Predictions of a model fitted to DFT for materials that may not exist (not calculations)

Compound  Functional  Remark  Separation work [J/m^2]
2L-ZrTiTe₄  ML-r2SCAN+rVV10  this method failed a lab check  0.343
bilayer Cu3S2O6Cl2  ML-r2SCAN+rVV10  this method failed a lab check  0.252
bilayer NiGa2S4  ML-r2SCAN+rVV10  this method failed a lab check  0.271
2L-NbIrTe₄  ML-r2SCAN+rVV10  this method failed a lab check  0.364
bilayer PbAs2S4  ML-r2SCAN+rVV10  this method failed a lab check  0.296
2L-TaI₂  ML-r2SCAN+rVV10  this method failed a lab check  0.255
2L-TaNi₂Te₃  ML-r2SCAN+rVV10  this method failed a lab check  0.354
2L-As₄Te₃Se₃  ML-r2SCAN+rVV10  this method failed a lab check  0.332
2L-MoN₂  ML-r2SCAN+rVV10  this method failed a lab check  0.417
2L-CdC₄N₂H₄Cl₂  ML-r2SCAN+rVV10  this method failed a lab check  0.323
2L-ZrSiSe₄  ML-r2SCAN+rVV10  this method failed a lab check  0.291
2L-SeO₃  ML-r2SCAN+rVV10  this method failed a lab check  0.298
2L-MoO₂F₂  ML-r2SCAN+rVV10  this method failed a lab check  0.297
bilayer WLi2S4  ML-r2SCAN+rVV10  this method failed a lab check  0.183
2L-Ta₂CSi₂  ML-r2SCAN+rVV10  this method failed a lab check  0.415
2L-NbFeTe₂  ML-r2SCAN+rVV10  this method failed a lab check  0.356
bilayer InOCl  ML-r2SCAN+rVV10  this method failed a lab check  0.211
2L-CrCuP₂S₆  ML-r2SCAN+rVV10  this method failed a lab check  0.268
bilayer AlRhTe3  ML-r2SCAN+rVV10  this method failed a lab check  0.301
2L-LaOI  ML-r2SCAN+rVV10  this method failed a lab check  0.257
bilayer NbNiS4  ML-r2SCAN+rVV10  this method failed a lab check  0.349
2L-GeI₂  ML-r2SCAN+rVV10  this method failed a lab check  0.202
bilayer Nb3SiSe6  ML-r2SCAN+rVV10  this method failed a lab check  0.360
2L-AgIrP₂S₆  ML-r2SCAN+rVV10  this method failed a lab check  0.289